monoclinic Ca2AsMoO6 (C2/m) | ML-r²SCAN+U and HSE06 | highest infrared-active longitudinal optical mode frequency: 745 cm⁻¹
tetragonal CsMgAs (P4/nmm) | ML-r²SCAN+rVV10 and r²SCAN | highest infrared-active longitudinal optical mode frequency: 289 cm⁻¹
triclinic La6MnIn(BO3)6 (P-1) | ML-r²SCAN+U and HSE06 | highest infrared-active longitudinal optical mode frequency: 1356 cm⁻¹
Zr2Pd2AlBi (I-42d) | ML-DFT-r2SCAN | highest infrared-active longitudinal optical mode frequency: 279 cm⁻¹
monoclinic KSe (dipotassium diselenide) (Cm) | ML-r²SCAN and r²SCAN+rVV10 | highest infrared-active longitudinal optical mode frequency: 216 cm⁻¹
Rb3Ta(O2)4 (I-42m) | ML-DFT-r2SCAN | highest infrared-active longitudinal optical mode frequency: 878 cm⁻¹
monoclinic Li6Y6Hf2Se7S9 (Pc) | ML-DFT-r2SCAN | highest infrared-active longitudinal optical mode frequency: 389 cm⁻¹
monoclinic Bi2MoO6 (C2/c) | ML-PBEsol+U | highest infrared-active longitudinal optical mode frequency: 884 cm⁻¹
orthorhombic Ta3SbAs2O15 (Ama2) | ML-PBEsol+U | highest infrared-active longitudinal optical mode frequency: 992 cm⁻¹
triclinic CsKN2H4S2O6 (P-1) | ML-DFT-r2SCAN | highest infrared-active longitudinal optical mode frequency: 3490 cm⁻¹
Cs2SrTi2O6 (I4/mmm) | ML-DFT-r2SCAN | highest infrared-active longitudinal optical mode frequency: 776 cm⁻¹
Y2Pt2O7 (Fd-3m) | ML-DFT-r2SCAN | highest infrared-active longitudinal optical mode frequency: 681 cm⁻¹
tetragonal Ag2MgSiO4 (I-42m) | ML-r²SCAN+rVV10 and r²SCAN | highest infrared-active longitudinal optical mode frequency: 960 cm⁻¹
monoclinic La4CaO7 (C2/m) | ML-r²SCAN and HSE06 | highest infrared-active longitudinal optical mode frequency: 582 cm⁻¹
cubic Rb2Mg2Te3 (Ia-3) | ML-r²SCAN+rVV10 and r²SCAN | highest infrared-active longitudinal optical mode frequency: 294 cm⁻¹
Na3GaAs2 (Ibam) | ML-r²SCAN+rVV10 and r²SCAN | highest infrared-active longitudinal optical mode frequency: 257 cm⁻¹
orthorhombic BaNpO4 (Pbcm) | ML-r²SCAN+U and HSE06 | highest infrared-active longitudinal optical mode frequency: 799 cm⁻¹
Sr5Ti2N6 (P21/c) | ML-DFT-r2SCAN | highest infrared-active longitudinal optical mode frequency: 798 cm⁻¹
monoclinic PaF5 (protactinium pentafluoride) (C2/c) | ML-r²SCAN+rVV10 and r²SCAN | highest infrared-active longitudinal optical mode frequency: 661 cm⁻¹
orthorhombic Mg3As2O6 (Pbam) | ML-DFT-r2SCAN | highest infrared-active longitudinal optical mode frequency: 847 cm⁻¹
monoclinic RhOI2 (C2/m) | ML-r²SCAN+rVV10 and r²SCAN | highest infrared-active longitudinal optical mode frequency: 620 cm⁻¹
hexagonal Ca4Co3O3(FeO3)3(CO3) (P63) | ML-r²SCAN+U and HSE06 | highest infrared-active longitudinal optical mode frequency: 1370 cm⁻¹
Tl2WO4 (C2/m) | ML-DFT-r2SCAN | highest infrared-active longitudinal optical mode frequency: 925 cm⁻¹
tetragonal Be2V6ZnO18 (P43212) | ML-r²SCAN+U and HSE06 | highest infrared-active longitudinal optical mode frequency: 1112 cm⁻¹
Cs3Sb (P63/mmc) | ML-r²SCAN+rVV10 and r²SCAN | highest infrared-active longitudinal optical mode frequency: 120 cm⁻¹
tetragonal CsInTe2 (I4/mcm) | ML-r²SCAN and r²SCAN+rVV10 | highest infrared-active longitudinal optical mode frequency: 181 cm⁻¹
tetragonal BaMn2V2O8 (I41/acd) | ML-r²SCAN+U and HSE06 | highest infrared-active longitudinal optical mode frequency: 905 cm⁻¹
orthorhombic PbMoF5 (Aea2) | ML-DFT-r2SCAN | highest infrared-active longitudinal optical mode frequency: 571 cm⁻¹
trigonal Sr3HfTi2O9 (P-3m1) | ML-r²SCAN+U and HSE06 | highest infrared-active longitudinal optical mode frequency: 804 cm⁻¹
orthorhombic Li2Ag2GeS4 (Fddd) | ML-DFT-r2SCAN | highest infrared-active longitudinal optical mode frequency: 430 cm⁻¹
orthorhombic CaTm2ZnO5 (Pnma) | ML-DFT-r2SCAN | highest infrared-active longitudinal optical mode frequency: 649 cm⁻¹